Surrogate-model predictions

| Formula | Case | Functional | Migration barrier [eV] |
|---|---|---|---|
| diamond-cubic Ge | migration of the Au_Ge–V_Ge pair, -1 charge state | surrogate r2SCAN | 1.03 |
| 3C-SiC | migration of the Co_Si–V_Si pair, -1 charge state | estimated r2SCAN | 4.15 |
| β-Ga₂O₃ | interstitial vanadium diffusion, +4 charge state | ML-HSE06 | 0.98 |
| diamond-cubic C | interstitial palladium (Pdᵢ) diffusion, +2 charge state | ML-predicted r2SCAN | 3.3 |
| wurtzite ZnO | interstitial ruthenium (Ruᵢ) diffusion, +4 charge state | surrogate r2SCAN | 1.42 |
| wurtzite BeO | interstitial carbon (Cᵢ) diffusion, +4 charge state | estimated HSE06 | 2.67 |
| rock-salt MgO | migration of the Y_Mg–V_Mg pair, -1 charge state | ML-r2SCAN | 2.93 |
| α-quartz GeO₂ | interstitial tungsten (Wᵢ) diffusion, +3 charge state | surrogate HSE06 | 1.17 |